Approximate values from a learned model for possibly hypothetical materials (not first-principles results)

## C28H24N8O10Zn [No. 2]
ML-r2SCAN+rVV10 results
hole effective mass m_p*: 11.4 m₀

## K2TlInO4 [No. 10]
ML-r²SCAN results
hole effective mass m_p*: 2.18 m₀

## Ag2CaTa2O7 [No. 139]
ML-r²SCAN results
hole effective mass m_p*: 2.68 m₀

## Cs2Rb3KF6 [No. 4]
ML-r2SCAN+rVV10 results
hole effective mass m_p*: 5.5 m₀

## C11H14ClN3O2S [No. 2]
ML-r2SCAN+rVV10 results
hole effective mass m_p*: 9.8 m₀

## NaSrDyBr6 [No. 163]
ML-r2SCAN+rVV10 results
hole effective mass m_p*: 2.62 m₀

## BeCAs2 [I-42d]
ML-r²SCAN results
hole effective mass m_p*: 0.34 m₀

## Cs2TbScSe4 [No. 40]
ML-r2SCAN+rVV10 results
hole effective mass m_p*: 1.00 m₀

## C10H12Br2AuP4O2 [No. 2]
ML-r2SCAN+rVV10 results
hole effective mass m_p*: 5.4 m₀

## C13H11ClO2 [No. 4]
ML-r2SCAN+rVV10 results
hole effective mass m_p*: 8.7 m₀

## H6IrCl3F4 [P-1]
ML-r2SCAN+rVV10 results
hole effective mass m_p*: 11.0 m₀

## SrBeBiH [No. 186]
ML-r²SCAN results
hole effective mass m_p*: 0.40 m₀

## CeOF [P4/nmm]
ML-r2SCAN+U results
hole effective mass m_p*: 22.5 m₀

## RbK2TbV2O8 [No. 164]
ML-r²SCAN results
hole effective mass m_p*: 3.9 m₀

## C9H11NOCd [No. 2]
ML-r2SCAN+rVV10 results
hole effective mass m_p*: 5.7 m₀

## Tl6SCl4 [No. 128]
ML-r2SCAN+rVV10 results
hole effective mass m_p*: 0.45 m₀

## Rb2HfTe3O12 [No. 166]
ML-r²SCAN results
hole effective mass m_p*: 2.97 m₀

## BaSn2N2(NH)2 [No. 11]
ML-r2SCAN+rVV10 results
hole effective mass m_p*: 1.52 m₀

## Tl3La2CeS6 [C2/m]
ML-r2SCAN+rVV10 results
hole effective mass m_p*: 34 m₀

## LuCu6Ta7O22 [No. 5]
ML-r²SCAN results
hole effective mass m_p*: 8.7 m₀

## BaSe3S4 [R3m]
ML-r²SCAN results
hole effective mass m_p*: 1.32 m₀

## InCuMgS3 [P21/m]
ML-r²SCAN results
hole effective mass m_p*: 1.21 m₀

## Ba4HgMnTa2O12 [I41/amd]
ML-r²SCAN results
hole effective mass m_p*: 1.04 m₀

## InVBr3 [Pnma]
ML-r2SCAN+U+rVV10 results
hole effective mass m_p*: 4.7 m₀

## Sr3SiGeO7 [No. 38]
ML-r2SCAN+rVV10 results
hole effective mass m_p*: 2.80 m₀

## K2MoSe2S [C2/m]
ML-r2SCAN+rVV10 results
hole effective mass m_p*: 2.43 m₀

## Cs3V2SnCl9 [No. 57]
ML-r2SCAN+U+rVV10 results
hole effective mass m_p*: 13.4 m₀

## Li3AlInCuF10 [No. 12]
ML-r²SCAN results
hole effective mass m_p*: 17.4 m₀

## Ba8Pu4TaMn3O24 [No. 36]
ML-r2SCAN+U results
hole effective mass m_p*: 6.6 m₀

## Rb2ThGeTe4 [No. 10]
ML-r2SCAN+rVV10 results
hole effective mass m_p*: 0.83 m₀

## YScO3 [P4/mbm]
ML-r²SCAN results
hole effective mass m_p*: 1.30 m₀

## TlCrMoF6 [Cmc21]
ML-r2SCAN+U results
hole effective mass m_p*: 12.6 m₀